Compound  Theory  Estimated bandgap of the first layer [eV]
ZnCdS (Zn fraction 0.5)/In0.0625Al0.875Ga0.0625P heterojunction, strained to GaAs (001)  ML-HSE06 + SOC  2.52
In0.0625Al0.1875Ga0.75As/Al0.875Ga0.125As0.875P0.0625Sb0.0625 heterojunction, strained to In0.375Al0.625As (001)  ML-HSE06 + SOC  1.05
GaSb/Cd0.1875Mg0.8125S0.125Se0.875 on InP(001)  ML-HSE06 + SOC  0.69
gallium nitride/InAlP (In fraction 0.8125) heterojunction, strained to InP (001)  ML-HSE06 + SOC  1.80
InAsP (P fraction 0.5)/Al0.625Ga0.375As0.375Sb0.625 heterojunction, strained to In0.3125Al0.6875As (110)  ML-HSE06 + SOC  0.87
Al0.5625Ga0.4375As/In0.125Al0.3125Ga0.5625As0.75P0.25 on GaAs0.875P0.125(001)  ML-HSE06 + SOC  1.93
In0.4375Al0.375Ga0.1875As/Al0.8125Ga0.1875As0.9375P0.0625 heterojunction, strained to GaSb (001)  ML-HSE06 + SOC  0.67
gallium arsenide/AlAs0.4375P0.3125Sb0.25 heterojunction, strained to MgS0.875Se0.125 (110)  ML-HSE06 + SOC  1.21
Hg0.5625Cd0.4375S0.25Se0.75/AlGaSb (Al fraction 0.375) heterojunction, strained to GaSb (110)  ML-HSE06 + SOC  0.476
indium arsenide/InAsP (P fraction 0.25) heterojunction, strained to InP (001)  ML-HSE06 + SOC  0.326
CdMgTe (Cd fraction 0.5)/Hg0.5Mg0.5Se0.4375Te0.5625 heterojunction, strained to CdTe (110)  ML-HSE06 + SOC  2.07
AlGaN (Al fraction 0.4375)/InAlN (In fraction 0.25) heterojunction, strained to ZnO (0001)  ML-HSE06 + SOC  3.69
In0.1875Ga0.8125As0.0625Sb0.9375/aluminum antimonide heterojunction, strained to GaP (110)  ML-HSE06 + SOC  0.190
In0.5625Ga0.4375As0.25P0.75/In0.375Ga0.625As on InAs0.8125Sb0.1875(001)  ML-HSE06 + SOC  0.435
GaAsSb (Sb fraction 0.75)/AlGaAs (Al fraction 0.9375) heterojunction, strained to InAs (110)  ML-HSE06 + SOC  0.366
ZnSSe (Se fraction 0.5625)/Hg0.375Zn0.125Cd0.5Se0.5625Te0.4375 heterojunction, strained to GaSb (110)  ML-HSE06 + SOC  0.81